Task: estimate the ML-r2SCAN+rVV10 result for Ca2LaY3Sn2O12 [I41/acd].
Answer: shear modulus μ 62 GPa

Task: estimate the ML-r²SCAN result for Cs2MoS2O2 [C2/m].
Answer: static dielectric constant ε$_0$ 6.0

Task: estimate the ML-r2SCAN with HSE06 band edges result for a Ti-on-Zr antisite in ordered Zr$_{0.5}$Ti$_{0.5}$O$_2$ [No. 2] (remark: further charges may be stable).
Answer: (0/-1) acceptor level above the valence band 3.9 eV

Q: What does ML-r²SCAN give for a neutral Nb vacancy in Nb$_{11}$Ti [No. 65] (Nb-rich limit)?
A: The formation energy E$_f$ is 2.6 eV.